Estimated by a model fitted to DFT

| Formula | Symmetry | System | Functional | Remark | Result |
|---|---|---|---|---|---|
| wurtzite GaN | - | Li_Ga substitution paired with Nb in place of one Ga atom | ML-HSE06 | - | binding energy (positive if they attract) (Fermi level at the valence band's top) 0.8 eV |
| cubic Sc2O3 | Ia-3 | Al replacing a Sc atom paired with substitutional Cl on the O sublattice | ML-predicted HSE06 | shallow levels aren't counted | (0/-1) level measured from the valence band maximum 5.36 eV |
| zircon, ZrSiO4 | - | Cd on Zr's site next to Se on O's site | ML-HSE06 | shallow levels aren't counted | thermodynamic charge transition level (0/-1) from the valence band 2.09 eV |
| cubic CaF2 | - | Si substituting for Ca paired with Si in place of one Ca atom | ML-predicted HSE06 | - | fixed-charge binding energy (q = +2) 1.95 eV |
| 4H-SiC | - | nearest-neighbor pair of interstitial Mn and a P atom occupying a C site | ML-estimated HSE06 | - | neutral complex dissociation energy 0.65 eV |
| BN | - | B-site Y with an adjacent B vacancy carrying total charge -3, zinc-blende | estimated r2SCAN | - | hopping barrier for long-range diffusion 3.74 eV |
| bixbyite Y2O3 | - | As_O-Y_O complex | ML-estimated HSE06 | shallow levels aren't counted | ε(0/-1) above the valence band maximum 4.38 eV |
| α-quartz SiO2 | P3221 | As at a Si site next to interstitial Be | surrogate HSE06 | shallow levels aren't counted | ε(+3/+1) above the valence band maximum 1.19 eV |
| polar orthorhombic HfO2 | - | I at a site normally held by O and one Sn atom in place of a host Hf atom side by side | ML-estimated HSE06 | shallow levels aren't counted | +3/+1 level relative to the VBM 0.95 eV |
| hexagonal La2O3 | P-3m1 | complex of hafnium at a lanthanum site and molybdenum replacing a lanthanum atom | ML-estimated HSE06 | shallow levels aren't counted | transition level above valence band (+3/+2) 2.38 eV |
| orthorhombic Si2N2O | - | substitutional S on the N site next to Mg on the Si sublattice | estimated HSE06 | - | energy lowering upon pairing, Mg_Si(0) + S_N(+1) → Mg_Si–S_N(+1) 1.44 eV |
| B1 MgO | - | 1NN complex of substitutional Sc on the Mg site with the As-on-Mg substitution | ML-HSE06 | shallow levels aren't counted | transition level for +4/+3 relative to the VBM 1.59 eV |
| HfZrO4 | Pc | Ag_Zr-Sc_Hf complex, an ordered alloy | estimated HSE06 | - | binding energy for all-neutral constituents 0.81 eV |
| diamond-cubic Ge | Fd-3m | interstitial iron next to an extra, interstitial lithium atom | ML-HSE06 | shallow levels aren't counted | energy of the +2/+1 transition below the conduction band bottom 0.57 eV |
| wurtzite AlN | - | scandium in place of one aluminum atom paired with a lithium atom at an interstitial site | surrogate HSE06 | - | binding energy (positive if they attract) (Fermi level at the conduction band's bottom) 0.85 eV |
| β-Ga2O3 | - | In substituting for Ga next to a W atom occupying a Ga site | surrogate HSE06 | - | binding energy associated with In_Ga(0) + W_Ga(0) → In_Ga–W_Ga(0) -0.01 eV |
| wurtzite ZnO | - | F_O-Re_Zn pair | surrogate HSE06 | - | complex binding energy for total charge +4 -1.83 eV |
| m-ZrO2 | - | P_Zr-W_Zr pair | ML-HSE06 | - | neutral binding energy 0.4 eV |
| diamond cubic Si | Fd-3m | C at a Si site paired with a Co interstitial | ML-HSE06 | shallow levels aren't counted | E_C − ε(+1/0) 0.24 eV |
| α-quartz GeO2 | P3121 | nearest-neighbour pair of a single Sc atom replacing Ge and a vacancy left by a missing Ge atom | ML-estimated HSE06 | shallow levels aren't counted | -2/-3 charge-state transition energy above the VBM 4.64 eV |
| YF3 | - | interstitial Pd atoms in charge state 0, orthorhombic | estimated r2SCAN | - | diffusion barrier 0.81 eV |
| zinc-blende GaP | - | nearest-neighbor pair of a Ta atom occupying a Ga site and Sn on the Ga site | estimated HSE06 | - | binding energy of the pair in charge state +2 -0.26 eV |
| Y3Al5O12 | - | Ru on interstitial sites in charge state +2, garnet | ML-estimated HSE06 | - | migration barrier 1.31 eV |
| zinc-blende GaAs | - | one Zn atom in place of a host Ga atom directly beside the N_i defect | surrogate HSE06 | - | fixed-charge binding energy for Zn_Ga(-1) + N_i(0) → Zn_Ga–N_i(-1) 0.19 eV |